Estimated by a model fitted to DFT

compound & system & theory & remark & (+1/0) CTL below the CBM [eV] \\
\hline
4H-silicon carbide & P-Cu pair (P$_{Si}$–Cu$_{C}$) & surrogate HSE06 hybrid DFT & shallow levels aren't counted & 2.32 \\
diamond cubic silicon & Fe-Zn pair (Fe$_{i}$–Zn$_{Si}$) & ML-estimated HSE06 hybrid DFT & shallow levels aren't counted & 0.99 \\
ferroelectric orthorhombic hafnia & Sn-Cd pair (Sn$_{Hf}$–Cd$_{Hf}$) & estimated HSE06 hybrid DFT & shallow levels aren't counted & 5.54 \\